Surrogate-model predictions

Formula	Case	Functional	Remark	Result
m-zirconia	defect pair of a Ni interstitial defect and a Cl-for-O substitution	ML-estimated HSE	shallow levels aren't counted	transition level above valence band (+1/0) 4.65 eV
hafnon (hafnium silicate)	defect pair of a Se-for-O substitution and a Mg-for-Si substitution	ML-HSE	shallow levels aren't counted	transition level above valence band (-1/-2) 3.07 eV